compound & theory & remark & formation energy [eV/atom] \\
\hline
a-Zr$_{0.36}$B$_{0.33}$Si$_{0.31}$ON$_{0.56}$ & ML-r2SCAN+rVV10 & a learned potential made the glass & -2.4 \\
Ni$_{73}$P$_{18}$B$_{5}$Ti$_{4}$ metallic glass & ML-DFT-r2SCAN & a learned potential made the glass & -0.3 \\
amorphous Y54P46 oxide & ML-r2SCAN+rVV10 & a learned potential made the glass & -3.3 \\
Ti$_{33}$Ni$_{30}$Cu$_{21}$P$_{16}$ metallic glass & ML-DFT-r2SCAN & a learned potential made the glass & -0.5 \\
a-Hf$_{0.6}$Ti$_{0.22}$Te$_{0.18}$O$_{2}$ & ML-r2SCAN+rVV10 & a learned potential made the glass & -3.2 \\
a-Te$_{52}$As$_{22}$S$_{14}$Se$_{12}$ & ML-r2SCAN+rVV10 & a learned potential made the glass & 0.1 \\
a-ZnO-CaO-WO$_{3}$-Ga$_{2}$O$_{3}$ (36.9 mol% CaO, 15.4 mol% WO$_{3}$ and 2.6 mol% Ga$_{2}$O$_{3}$, balance ZnO) & ML-r2SCAN+rVV10 & a learned potential made the glass & -2.3 \\
a-B$_{2}$O$_{3}$-SiO$_{2}$-TiO$_{2}$ (43.2 mol% SiO$_{2}$ and 12.9 mol% TiO$_{2}$, balance B$_{2}$O$_{3}$) & ML-r2SCAN+rVV10 & a learned potential made the glass & -2.7 \\